Estimates, from a fitted model

# ML-estimated bulk modulus [GPa]
LaOs4Hg12 97
CaHfCl6 [No. 225] 19.2
Ba2InSe4 33.4
CrS2 59
K0.2Rb0.8H 11.8
Pr3Gd3DyVO13 139
Os2As 273
Sr2Y2Co4O11 144
Ce2Co2O7 184
Zr4N3 206
NaEuFe4As4 56
Ba1.96CaCu0.04P2 38.1
TaCr2PO8 [No. 136] 158
Sr2BaBe2(TlO4)2 [No. 139] 104
SiCu 119
Nd2W4O15 68